Estimates, from a fitted model

compound | ML-estimated forbidden gap [eV]
Ir₂K₂NiS₄, 0.78
BaSrCl4, 7.5
Ba₂MgMo₀.₉Ti₀.₁O₆, 2.6
BeGeAs2, 1.4
Be₃MoO₁₁ReYb, 2.8
I₂Te (#164), 1.5
As₈Se₀.₈₁S₇.₂₉, 2.2
Cd₃Ga₂Te₆, 1.5
Ba₀.₈Sr₁.₂Cd₃H₁₀, 3.2
NiMo₀.₂W₀.₈O₄, 2.5
RbTlBi3O8, 1.9
CsAs₀.₉₆P₀.₀₄Se₂, 1.8
Zn0.96Cd0.04S, 3.5
AgCl₂IK₂ (#62), 3.6
Ba3Bi(PO4)3, 4.0
K3Ga3Si7S20, 3.7
K9Bi12.4Sb0.6S24, 1.3
PFeSe, 0.29
Te0.8V0.2O3, 2.9
Sc2Ge2Bi6W3O25, 3.3
YbBi3Cd4O10, 2.6
CsGdO₈Te₃, 3.5
NS₅Sb₂Sc, 1.6
Lu₀.₁₄Sc₀.₈₆AsO₄, 5.5
Ca₀.₃₂Nd₁.₆₈CoO₄, 2.4
O₈Pt₃Zn₂ (#186), 1.9
RbSnBr3, 2.2
BaCdSiTe₄, 1.8
KSe₂Y, 3.3
Cl₂O₆Zn, 6.9
Eu₂I₁₂Rb₃Sb, 1.5
Cd3SbF3, 1.9